Surrogate-model predictions (not first-principles results)

ML-r2SCAN+rVV10 and r2SCAN predicts that ordered Hf$_{0.25}$Zr$_{1.75}$Sn$_{0.875}$Ge$_{0.125}$Se$_6$ in R$\bar{3}$ has a highest infrared-active longitudinal optical mode frequency of 270 1/cm.

ML-r2SCAN and r2SCAN+rVV10 predicts that Be$_2$SiTe$_2$S$_2$ in P2$_1$/m has a highest infrared-active longitudinal optical mode frequency of 640 1/cm.

ML-r2SCAN gives La$_4$N$_2$Te$_2$S in C2/m a highest infrared-active longitudinal optical mode frequency of 577 1/cm.

ML-r2SCAN gives BaMo2O4(AsO4)2 in P21/c a highest infrared-active longitudinal optical mode frequency of 1015 1/cm.

ML-r2SCAN and HSE06 gives CoGe$_4$N$_6$ in Pnnm a highest infrared-active longitudinal optical mode frequency of 903 1/cm.

ML-PBEsol+U gives Ba$_2$CaReO$_6$ in P$\bar{1}$ a highest infrared-active longitudinal optical mode frequency of 717 1/cm.

ML-r2SCAN and r2SCAN+rVV10 predicts that AgErS2 in P63/mmc has a highest infrared-active longitudinal optical mode frequency of 351 1/cm.

ML-r2SCAN gives scandium sulphate in P1 a highest infrared-active longitudinal optical mode frequency of 1322 1/cm.